Properties predicted by machine learning for possibly hypothetical materials (not calculations):

With ML-DFT-r2SCAN, we obtain for an isolated Zn solute atom in cubic Cu (Fm-3m) a solution energy referenced to the solute's elemental chemical potential of -0.26 eV.

Calculations on tetragonal ZrNi2Ge3 (I4/mmm) with ML-DFT-PBEsol yield a room-temperature resistivity of 30.3 μΩ·cm.

Calculations on monoclinic Y4TeSeS2 (P2/m) with ML-DFT-r2SCAN yield a bulk modulus B of 82 GPa.

Calculations on 47Nb2O5·23La2O3·22Al2O3·8Bi2O3 glass with ML-r2SCAN+rVV10 (remark: a learned potential made the glass) yield a dens. of 5.21 g cm⁻³.

Calculations on orthorhombic KLuCl4 (Pbcn) with ML-r2SCAN+rVV10 yield a modulus of rigidity (G) of 8.2 GPa.

Calculations on Se on N's site in Li3BN2 (P21/c) (in the growth that favours it most) with ML-r2SCAN with HSE06 band edges (remark: further charges may be stable) yield a midgap formation energy of 3.14 eV.

Calculations on interstitial Mn in Cu2MgSnSe4 (I-4) with ML-DFT-HSE06 (remark: further charges may be stable) yield a (+/0) defect level above the top of the valence band of 0.90 eV.

With ML-r2SCAN+rVV10 with HSE06 band edges, we obtain for 1L-PdSe2/HfN(100) (remark: this method failed a lab check) an electron injection barrier of 1.00 eV.